Crystal & Symmetry & System & Method & Remark & Ionisation energy [eV] \\
\hline
Ge1 Na2 Se4 Sr1(010) slab & I222 & from the bulk band edges & ML-HSE & - & 6.0 \\
strontium bromide(111) slab & Fm-3m & from the bulk band edges & ML-r²SCAN & - & 7.2 \\
Co1 In2 O4(001) slab & Pnma & from the bulk band edges & ML-r2SCAN+U & - & 6.0 \\
Ce4 N16 Th7 Zr1(10-10) slab & P3 & from the bulk band edges & ML-r²SCAN & - & 3.4 \\
Ca1 Cu1 O18 Se4 Te2(10-1) slab & P2 & from the bulk band edges & ML-r²SCAN & - & 7.5 \\
LiAlCl4 & I41/a & (101) surface, from the bulk band edges & ML-HSE & - & 9.1 \\
P2 Pt2 S6(010) slab & Pc & from the bulk band edges & ML-r²SCAN & - & 6.1 \\
Pr1 S3 Tm1(100) slab & P2$_{1}$/m & from the bulk band edges & ML-HSE & 4f levels left out & 6.0 \\
Li6 Mn1 O4(211) slab & P4$_{2}$/nmc & from the bulk band edges & ML-HSE & - & 3.8 \\
Hg2Cd2MgTe5 & I-4m2 & (100) surface, from the bulk band edges & ML-r2SCAN+rVV10 & - & 5.3 \\
RuC3O3Br2 & C2/m & (131) surface, from the bulk band edges & ML-HSE & - & 7.1 \\
Ca7 Ge2 N9 Nb1(10-2) slab & P2$_{1}$/m & from the bulk band edges & ML-HSE & - & 3.6 \\
In4 O8 Si1(100) slab & Pa-3 & from the bulk band edges & ML-r²SCAN & - & 6.6 \\
holmium orthoferrite (HoFeO$_{3}$) & - & (100) surface plane, from the bulk band edges & ML-HSE & 4f levels left out & 6.9 \\
Sr2CrF8 & C2/m & (11-1) surface, from the bulk band edges & ML-r2SCAN+U & - & 8.0 \\
Ag3 Ga1 Se4 Sr1(012) slab & Pca2$_{1}$ & from the bulk band edges & ML-r²SCAN & - & 5.2 \\